Estimates, from a fitted model

For each compound: ML-estimated highest zone-center phonon frequency [cm-1]; ML-estimated enthalpy of formation [eV/atom]; ML-estimated volume per atom [Å³]; ML-estimated elastic modulus [GPa]
Sr2Fe0.64Ni0.36TeO6 is 758 -2.30 12.5 154
Zn3O is 368 -0.64 14.1 82
AlAs0.09P0.91 is 459 -0.80 21 122
GaH7NO6F3 (space group P63) is 3473 -1.17 9.6 28.3
Ca2NaClO6 is 980 -1.81 12.8 76
ZrSiTe4 is 391 -0.63 30 44.4
Pr2Pt2O7 is 652 -2.17 12.8 207
CrH3 is 1784 0.09 6.8 145